Surrogate-model predictions

compound & space group & system & theory & remark & result \\
\hline
diamond & - & Te on C's site next to interstitial F & ML-predicted HSE06 & shallow levels aren't counted & ε(+1/0) − E_V 3.88 eV \\
low quartz (SiO2) & - & Ge_Si-P_O pair & ML-HSE06 & shallow levels aren't counted & +3/+2 level relative to the VBM 1 eV \\
HfZrO4 & Pc & Sb on Zr's site next to Zr on O's site, an ordered alloy & ML-estimated HSE06 & shallow levels aren't counted & +1/0 level, VBM-referenced 3.81 eV \\
ZrSiO4 & I41/amd & Sn_Si substitutional defect directly beside one Fe atom in an interstitial position & estimated HSE06 & shallow levels aren't counted & transition level for +2/+1 relative to the VBM 2.41 eV \\
α-Al2O3 & - & complex of C in place of one Al atom and Sb at an Al site & ML-predicted HSE06 & shallow levels aren't counted & energy of the -3/-5 transition above the valence band top 7.25 eV \\
zinc-blende InP & - & complex of interstitial Fe and one Ga atom in place of a host P atom at nearest-neighbour separation & ML-predicted HSE06 & shallow levels aren't counted & position of the 0/-1 level above the VBM 1.21 eV \\
bixbyite Y2O3 & - & one Cu atom in an interstitial position and S occupying one O site on neighbouring sites & ML-estimated HSE06 & shallow levels aren't counted & transition level above valence band (+2/+1) 2.08 eV \\
fluorite CeO2 & - & single Al atom replacing Ce and a single W atom replacing Ce on neighbouring sites & surrogate HSE06 & shallow levels aren't counted & ε(-2/-3) referenced to the valence band edge 3.51 eV \\
4H-SiC & - & nearest-neighbour configuration of one Mg atom in place of a host C atom and O at an interstitial site & estimated HSE06 & shallow levels aren't counted & ε(-1/-2) − E_V 2.54 eV \\
rutile (TiO2) & - & Nb on Ti's site next to Sb on Ti's site & ML-estimated HSE06 & shallow levels aren't counted & energy of the +2/+1 transition above the valence band top 3.05 eV \\
rock-salt MgO & - & Re_Mg-V_O complex & ML-HSE06 & shallow levels aren't counted & ε(+1/0) referenced to the valence band edge 4.78 eV \\
silicon & - & Sb_Si-Mn_i complex & ML-estimated HSE06 & shallow levels aren't counted & ε(+1/0) referenced to the valence band edge 1.01 eV \\
polar orthorhombic HfO2 & - & Li_i defect immediately neighbouring an interstitial Cr atom & ML-predicted HSE06 & shallow levels aren't counted & thermodynamic -1/-3 level above the valence band 5.69 eV \\
monoclinic ZrO2 & - & nearest-neighbour pair of the Si_O substitutional defect and one Cl atom in place of a host O atom & ML-HSE06 & shallow levels aren't counted & (+5/+3) level measured from the valence band maximum 2.64 eV \\
cubic BN & - & nearest-neighbour configuration of Li at an interstitial site and substitutional C on the B site & ML-predicted HSE06 & shallow levels aren't counted & ε(0/-2) − E_V 5.77 eV \\
zinc-blende GaAs & - & complex of arsenic at a gallium site and an extra, interstitial lithium atom & ML-HSE06 & shallow levels aren't counted & +3/+2 level relative to the VBM 0.08 eV \\
fluorite CaF2 & - & extra, interstitial nitrogen atom beside a carbon atom at an interstitial site & surrogate HSE06 & shallow levels aren't counted & thermodynamic charge transition level (0/-1) from the valence band 5.65 eV \\
β-Ga2O3 & - & Ge on the Ga site beside Br substituting for O & ML-predicted HSE06 & shallow levels aren't counted & transition level above valence band (+2/0) 4.06 eV \\
w-AlN & - & germanium substituting for aluminum paired with niobium at an aluminum site & ML-predicted HSE06 & shallow levels aren't counted & thermodynamic +3/+2 level above the valence band 2.41 eV \\
wurtzite ZnO & - & O_Zn-V_Zn pair & estimated HSE06 & shallow levels aren't counted & ε(-1/-2) − E_V 2.17 eV \\
sinoite (Si2N2O) & - & Ga on the O sublattice directly beside Sn on the Si sublattice & ML-estimated HSE06 & shallow levels aren't counted & (+1/0) level measured from the valence band maximum 2.69 eV \\
bulk 2H-WSe2 & - & gallium at a tungsten site paired with substitutional nitrogen on the selenium sublattice & surrogate HSE06 & shallow levels aren't counted & transition level above valence band (0/-1) 0.38 eV \\
rutile SnO2 & - & interstitial Ni next to interstitial Ni & ML-HSE06 & shallow levels aren't counted & thermodynamic charge transition level (+4/+3) from the valence band 1.19 eV \\
hexagonal La2O3 & - & N replacing an O atom beside a Cu_La substitution & ML-HSE06 & shallow levels aren't counted & +4/+3 thermodynamic level (from VBM) 1.13 eV \\